These calculated values have been blurred a little, so none is exact

## zircon, ZrSiO4, O monovacancy and the O monovacancy on neighbouring sites
approximate HSE06 results
energy released by the reaction v_O(+2) + v_O(+2) → v_O–v_O(+4): 0.82 eV

## β-Si3N4, Al substituting for Si and the C_Si substitutional defect side by side
approximate HSE06 results
binding energy for E_F pinned at mid-gap: 0.38 eV

## β-Ga2O3, complex of substitutional fluorine on the oxygen sublattice and lithium substituting for gallium
approximate HSE06 results
binding energy of the pair in charge state +2: 0.21 eV

## monoclinic HfO2 (P21/c), Zr occupying one Hf site with a single Sr atom replacing Hf as its nearest neighbour
approximate HSE06 results
complex binding energy for total charge -2: 0.22 eV

## wurtzite GaN, As_N-Cd_Ga complex
approximate HSE06 results
remark: As_N–Cd_Ga can rearrange into a lower defect
charge-neutral pair binding energy: 0.72 eV

## cubic diamond (C), S_C-C_i pair
approximate HSE06 results
binding energy of the +1 complex: 3.15 eV

## alpha-quartz SiO2 (P3221), As on Si's site next to Mg on Si's site
approximate HSE06 results
remark: As_Si–Mg_Si(-3) has rearranged away from the named sites; the host may rearrange around As_Si–Mg_Si(-3); As_Si–Mg_Si(-3) may not be converged
binding energy (attraction positive) for As_Si(-1) + Mg_Si(-2) → As_Si–Mg_Si(-3): -1.51 eV

## wurtzite ZnO, sodium on the zinc site beside sodium substituting for zinc
approximate HSE06 results
remark: a level of Na_Zn may be missing
binding energy of the complex formed via Na_Zn(-1) + Na_Zn(-1) + h⁺ → Na_Zn–Na_Zn(-1): 0.74 eV

## monoclinic ZrO2, extra H atom between lattice sites with a vacant O site as its nearest neighbour
approximate HSE06 results
binding energy associated with v_O(+2) + H_i(+1) → v_O–H_i(+3): -0.18 eV

## 4H-SiC, nearest-neighbor pair of interstitial H and interstitial C
approximate HSE06 results
energy lowering upon pairing, C_i(0) + H_i(-1) → C_i–H_i(-1): 2.53 eV

## silicon, Zn at a site normally held by Si in the first coordination shell of an empty Si lattice site
approximate HSE06 results
binding energy of the pair in charge state 0: 2.04 eV

## cubic Sc2O3 (Ia-3), H at an interstitial site adjacent to an empty O lattice site
approximate HSE06 results
remark: the atom fills the vacancy
binding energy (positive if they attract) (v_O(+2) + H_i(-1) → v_O–H_i(+1)): 2.95 eV